Output of a DFT surrogate for possibly hypothetical materials (not calculations).

Calculations on LaGd5Re2Ru2 (Cmmm, #65) with ML-DFT-PBEsol yield a bulk resistivity at room temperature of 80 μΩ·cm.
With ML-r2SCAN+rVV10, we obtain for Ba3Ag25Sb4Te18Se7 (Pnma) an E_form of -0.34 eV/atom.
With an ML model of the study of adsorption in HSE06 (starting from r2SCAN's structures), we obtain for a (014)-oriented surface of Rh2AlN2 (Pmmm, #47) an E_ad of O using HSE06 of 0.27 eV.
With ML-DFT-r2SCAN, we obtain for the YTe/InGaP2(001) metal-semiconductor junction an areal energy density of the interface of -0.37 J/m².
Calculations on a neutral Ru vacancy in RuIrSi2 (Cm) (Ru-rich) with ML-DFT-r2SCAN yield an E_form of 1.68 eV.
With ML-DFT-r2SCAN, we obtain for La2RhSi (Amm2) an E_form of -0.78 eV/atom.
With ML-DFT-r2SCAN, we obtain for Dy4TaFe12Ge6B4 (P42/mnm, #136) a ħω_p (r²SCAN) of 1.57 eV.
With ML-r2SCAN+U and HSE06, we obtain for Mg2Ni3O5 (Immm, #71) an ε(0) of 10.8.